Estimates for ideal, clean interfaces

Task: estimate the ML-r2SCAN+rVV10 result for AlN(11-20) covered by FeP2(010).
Answer: work of separation 2.07 J/m²

Task: estimate the ML-r2SCAN+rVV10 result for Fm-3m Pb(111) on Imma BaPbO3(110) (remark: this method failed a lab check: work of separation).
Answer: work of separation 1.55 J/m²

Q: What does ML-r2SCAN+rVV10 give for Im-3m Li(100) on I4/m Nb5Se4(110)?
A: The work of separation is 1.32 J/m².

Q: What does ML-r2SCAN+rVV10 give for Bi2GeO5(110) covered by Bi2SiO5(110)?
A: The work of separation is 1.77 J/m².

Q: What does ML-r2SCAN+rVV10 give for Ir(001) deposited on LaPO4(001) (monazite structure) (remark: this method failed a lab check: a work of adhesion's change between two substrates)?
A: The work of separation is 0.94 J/m².

Task: estimate the ML-r2SCAN+rVV10 result for Co(0001) deposited on B-terminated MoB2(0001) (rhombohedral MoB2 structure) (remark: this method has passed no lab check, and failed one on pairs that react).
Answer: work of separation 4.58 J/m²

Task: estimate the ML-r2SCAN+rVV10 result for LiC(101) covered by RbTbSe2(10-14).
Answer: work of separation 0.36 J/m²

Q: What does ML-r2SCAN+rVV10 give for Pnma MoGe2(100) on I4/mmm Y2BiO2(001)?
A: The work of separation is 2.51 J/m².

Task: estimate the ML-r2SCAN+rVV10 result for Pa-3 CoS2(100) on Fm-3m Li2O(111) (remark: this method failed a lab check: work of separation).
Answer: work of separation 0.5 J/m²

Task: estimate the ML-r2SCAN+rVV10 result for LaRh2(111) covered by NbRh3(110).
Answer: work of separation 3.3 J/m²

Task: estimate the ML-r2SCAN+rVV10 result for rhombohedral Al2O3(0001) covered by ScSb(100) (remark: this method failed a lab check: work of separation).
Answer: work of separation 1.1 J/m²

Task: estimate the ML-r2SCAN+rVV10 result for Pm-3m PrB6(111) on P63/mmc Cr2AlC(0001).
Answer: work of separation 4.22 J/m²

Q: What does ML-r2SCAN+rVV10 give for Sb2TeSe2(0001) covered by Rb2SnCl6(110)?
A: The work of separation is 0.19 J/m².

Q: What does ML-r2SCAN+rVV10 give for hexagonal NbN(10-10) covered by BaMoO3(111)?
A: The work of separation is 2.97 J/m².

Q: What does ML-r2SCAN+rVV10 give for Na2Te(111) covered by Sr3P2O8(0001)?
A: The work of separation is 0.88 J/m².

Q: What does ML-r2SCAN+rVV10 give for P63/mmc NbSe2(0001) on Fm-3m YB12(111)?
A: The work of separation is 1.13 J/m².